# ML estimates for possibly hypothetical materials (not first-principles results)

When tetragonal LaPd2SnSb [P4/nmm] is calculated with ML-r²SCAN, the ΔEf is -0.9 eV atom⁻¹.